Surrogate-model predictions

formula, space group, case, theory, remark, result
InGaZnO4, P2/m, "nearest-neighbor pair of Sr on the In site and Ag in place of one In atom, an ordered alloy", surrogate HSE06, -, charge-conserving binding energy for Ag_In(-2) + Sr_In(-1) → Ag_In–Sr_In(-3) -0.62 eV
diamond cubic Si, -, Se on Si's site next to interstitial Cr, ML-HSE06, -, binding energy with the Fermi level at the valence band's top -0.34 eV
polar orthorhombic HfO2, Pca21, C_Hf-Na_i complex, ML-estimated HSE06, -, binding energy associated with C_Hf(-5) + Na_i(-1) → C_Hf–Na_i(-6) 2.36 eV
α-Al2O3, -, nearest-neighbor pair of a Se_O substitution and K replacing an Al atom, ML-predicted HSE06, shallow levels aren't counted, transition level for +3/+2 relative to the VBM 0.68 eV
3C-SiC, -, empty C lattice site and the Sn-on-Si substitution side by side, ML-predicted HSE06, -, energy gain upon Sn_Si(0) + v_C(+2) → Sn_Si–v_C(+2) 1.22 eV
wurtzite GaN, -, Y-on-Ga substitution directly beside the Co interstitial, surrogate HSE06, -, "energy lowering upon pairing, Y_Ga(0) + Co_i(+1) → Y_Ga–Co_i(+1) 0.23 eV"
2H-AlN, -, Ga_N substitutional defect directly beside the Cr_i defect, ML-estimated HSE06, shallow levels aren't counted, E(+6/+4) − E_VBM 0.13 eV
ZrO2, -, "diffusing Co interstitials in the +3 charge state, tetragonal", ML-estimated r2SCAN, -, migration enthalpy 2.67 eV
rutile SnO2, -, 1NN complex of the Ca-on-Sn substitution with the Fe_i defect, ML-predicted HSE06, shallow levels aren't counted, transition level above valence band (+2/+1) 0.31 eV
litharge-type SnO, -, "interstitial Ag, q = +2", estimated r2SCAN, -, migration barrier 0.55 eV
CdTe, F-43m, "interstitial titanium diffusion, zinc-blende, charge +4", ML-predicted r2SCAN, -, migration barrier 1.39 eV
InP, -, "diffusing O interstitials in charge state -2, zinc-blende", ML-predicted r2SCAN, -, migration enthalpy 1.92 eV